Surrogate-model predictions

film of tetragonal IrO<sub>2</sub>(100) on hexagonal Sr(10-11) / estimated r²SCAN+rVV10 / work per unit area to separate the interface into two free surfaces: 4.52 J m⁻²
film of hexagonal Os(0001) on cubic PbF<sub>2</sub>(111) / estimated r²SCAN+rVV10 (remark: this method failed a lab check: work of separation) / work per unit area to separate the interface into two free surfaces: 0.93 J m⁻²
film of tetragonal TmOI(001) on orthorhombic Rb<sub>2</sub>Se<sub>3</sub>(010) / estimated r²SCAN+rVV10 / work per unit area to separate the interface into two free surfaces: 0.29 J m⁻²
film of orthorhombic Ni<sub>2</sub>Ge(101) on hexagonal Er(0001) / estimated r²SCAN+rVV10 / work per unit area to separate the interface into two free surfaces: 3.58 J m⁻²
film of orthorhombic ZnSiN<sub>2</sub>(010) on rhombohedral TeO<sub>3</sub>(01-12) / estimated r²SCAN+rVV10 / work per unit area to separate the interface into two free surfaces: 3.23 J m⁻²
film of cubic TiTc(110) on orthorhombic Zn<sub>2</sub>PN<sub>3</sub>(100) / estimated r²SCAN+rVV10 (remark: this method failed a lab check: work of separation) / work per unit area to separate the interface into two free surfaces: 2.24 J m⁻²
film of tetragonal Mo<sub>2</sub>N(001) on tetragonal BaNb<sub>4</sub>O<sub>6</sub>(001) / estimated r²SCAN+rVV10 / work per unit area to separate the interface into two free surfaces: 3.02 J m⁻²
film of hexagonal Ni<sub>3</sub>N(10-11) on cubic SrSe(100) / estimated r²SCAN+rVV10 (remark: this method failed a lab check: work of separation) / work per unit area to separate the interface into two free surfaces: 1.42 J m⁻²
film of cubic LaCd(110) on cubic YSe(100) / estimated r²SCAN+rVV10 / work per unit area to separate the interface into two free surfaces: 1.11 J m⁻²
film of trigonal TiSe<sub>2</sub>(0001) on tetragonal BaHCl(001) / estimated r²SCAN+rVV10 (remark: this method failed a lab check: work of separation) / work per unit area to separate the interface into two free surfaces: 0.29 J m⁻²
film of hexagonal BN(0001) on orthorhombic InS(101) / estimated r²SCAN+rVV10 / work per unit area to separate the interface into two free surfaces: 0.26 J m⁻²
Ibam Ba2ZnAs2(110) on I41/a CaWO4(112) / estimated r²SCAN+rVV10 / work per unit area to separate the interface into two free surfaces: 0.58 J m⁻²